Rough figures, taken from calculations and perturbed at random.

The approximate r²SCAN number for the energy relative to the main interface site (in place of P, in the interior of InP) of interfacial C occupying As or P lattice sites in the In$_{0.5}$Al$_{0.5}$As/InP(001) heterostructure (1.43×10¹⁴/cm²) is about 0.3 eV.
Approximate r²SCAN puts the segregation energy (from the interior of GaAs) for interfacial B occupying Al or Ga lattice sites in the Al$_{0.25}$Ga$_{0.75}$As/GaAs(001) heterostructure (0.78×10¹⁴/cm²) at -0.09 eV.
Applied to a H$_{\mathrm{i}}$-Ga$_{\mathrm{As}}$ pair in GaAs, approximate HSE06 gives the binding energy (positive if they attract) (between neutral defects) as about 2.61 eV.
The approximate HSE06 binding energy (positive if they attract) (between neutral defects) for an O$_{\mathrm{i}}$-Si$_{\mathrm{C}}$ pair in 4H-SiC (No. 186) is about 0.4 eV.
Our approximate r²SCAN estimate of the segregation energy at the deepest site for titanium in platinum at 500 K is -0.2 eV.
Using approximate HSE06 (VASP, unrelaxed), we find that the shift of the electron barrier for sample 4 of Si$_{0.5}$Ge$_{0.5}$ contacted by amorphous Ti$_{0.50}$(Si,Ge)0.50 with the Si atom at site 1 of plane 3 (adjacent to 3 Ge and 1 Si) replaced by Ga is 0.40 eV.
The approximate HSE06 value of the binding energy (positive if they attract) (between neutral defects) for a Nb$_{\mathrm{W}}$-Cl$_{\mathrm{S}}$ pair in tungstenite (WS$_{2}$) (No. 194) is 1.60 eV.
Estimated upper bound on the migration barrier (in all three dimensions) for migration of the F interstitial in tetragonal SrTiO$_{3}$ (charge state -1) (approximate r²SCAN): about 1.5 eV.
For the electron barrier of a tetragonal NbPd$_{3}$(101)/cubic BP(110) stack (remark: this method failed a lab check: a barrier's change between two metals on one substrate), approximate r2SCAN+rVV10 with HSE06 band edges yields about 1.21 eV.
At the approximate r²SCAN level, the transition level above valence band (-1/-3) for a P$_{\mathrm{Si}}$-Ge$_{\mathrm{Si}}$ pair in β-Si$_{3}$N$_{4}$ (No. 176) (remark: Ge_Si–P_Si(-3) has rearranged away from the named sites; some electrons of Ge_Si–P_Si(-3) may be the host's own) is about 5.0 eV.
For the transition level above valence band (0/-2) for a Ti$_{\mathrm{Hf}}$-Mg$_{\mathrm{Hf}}$ pair in HfO$_{2}$ (No. 29) (remark: the host may rearrange around Mg_Hf–Ti_Hf(0)), the approximate PBE0 value is 1.80 eV.
The approximate r2SCAN (Ansatz, on VASP's structure) prediction for the segregation energy from the bulk of As for Si in the film (site 11, with 4 Ti and 3 Si as neighbours) at a contact of amorphous Ti0.50Si0.50 on Si, wide sample 5 is -0.55 eV.
The short answer is that the approximate r2SCAN+rVV10 with HSE06 band edges conduction offset (film less substrate) for P31c Si3N4(10-10) on Pnma YScO3(001) is 1.60 eV.
With the approximate r²SCAN functional, the solute-vacancy binding energy (positive if they attract) for diffusion of the In$_{\mathrm{Ru}}$-V$_{\mathrm{Ru}}$ complex in Ru works out to 0.62 eV.
